film of crystalline Ta3MoN4 on a-ZrO2, with 7 interfacial O atoms per nm²
functional: ML-r2SCAN
remark: a learned potential made the glass
unrelaxed work of separation: 4.35 J/m²

crystalline Zr3WC4 on amorphous Al2O3
functional: ML-r2SCAN
remark: a learned potential made the glass
unrelaxed work of separation: 1.38 J/m²